All values below are estimates from a machine-learned model of what the named method would give, not calculations or measurements. Some random noise has been added.

For the binding energy (positive if they attract) (between neutral defects) of silver at a substitutional site next to rhenium at a substitutional site in diamond cubic Si (Fd-3m, #227), surrogate HSE06 hybrid DFT yields about 0.52 eV.
Turning to the Cr (110)/NbN (110) junction incorporating fluorine at 0.62 monolayer coverage (remark: this method has passed no lab check, and failed one on pairs that react), the surrogate r²SCAN+rVV10 relaxed interfacial work of separation amounts to about 1.3 J m⁻².
Method: surrogate r2SCAN meta-GGA; property: dopant segregation energy (positive if the dopant prefers the semiconductor interior to every interface site); structure: carbon occupying one Si site at the buried interface of Ca-covered Si (100) (remark: an idealized interface); value: -0.48 eV.
Method: surrogate r2SCAN meta-GGA; property: relaxed separation work; structure: an interface holding 1.9 atoms of oxygen per square nanometre between Sb (0001) and La₂SiO₅ (100) (remark: not checked against measurements); value: about 0.4 J m⁻².
The surrogate HSE06 hybrid DFT prediction for the E_b for neutral pair from neutral constituents (positive means attraction) of substitutional Nb on the W site complexed with a Cu interstitial in 2H-tungsten disulfide (P6₃/mmc) is 1.43 eV.
Density functional theory with surrogate r2SCAN meta-GGA puts the relaxed film-substrate work of separation for Ba (110)/TiC (110) with a sheet density of 5.7e14 fluorine atoms per cm² between film and substrate (remark: not checked against measurements) at 1.9 J m⁻².
Result for phosphorus occupying one Si site at the Ca/Si (111) interface (remark: an idealized interface), surrogate r2SCAN meta-GGA level, interface segregation energy (lowest-energy interface site minus semiconductor bulk site): -0.76 eV.
Based on surrogate HSE06 hybrid DFT, the attachment energy (one extra neutral interstitial joining a neutral cluster, positive if bound) for the Ni_i defect attached to a vacancy with four Zn on neighbouring lattice sites in diamond-cubic Ge is estimated at 1.41 eV.
Note that the surrogate r²SCAN+rVV10 relaxed work of separation (cost per unit area of detaching the film, with the impurity on the more favourable face) for a layer of Bi (0001) on a substrate of Pd₂Si (0001) with fluorine at a dose of 9.0e14 cm^-2 sandwiched between them (remark: this method has passed no lab check, and failed one on pairs that react) is 0.6 J m⁻².
Density functional theory with surrogate r2SCAN meta-GGA puts the segregation energy per atom (most stable interface position minus a position inside the semiconductor) for the RhSn/Si (111) interface with aluminum substituting for Si (remark: an idealized interface) at -1.58 eV.
We report the surrogate r2SCAN meta-GGA segregation energy (final minus initial energy as the dopant leaves the semiconductor interior for the best interface site) for a single zinc interstitial at the junction of Ti₃Pt₅ and Si (111) (remark: an idealized interface) as -2.15 eV.
The short answer is that the surrogate r2SCAN meta-GGA interface segregation energy (lowest-energy interface site minus semiconductor bulk site) for the YPd₃/Ge (100) interface with substitutional carbon (remark: an idealized interface) is 0.5 eV.
In surrogate r2SCAN meta-GGA, the interfacial work of separation associated with Pb (111) in contact with Ti-ended Ti₅Si₃ (101̄1) across an interface containing a sheet density of 1.1e15 silicon atoms per cm² (remark: not checked against measurements) is 1.13 J m⁻².
Based on surrogate HSE06 hybrid DFT, the binding energy (positive if they attract) (between neutral defects) for Be on Ge's site next to interstitial N in zinc-blende SiGe (F-43m, an ordered alloy) is estimated at about 2.52 eV.
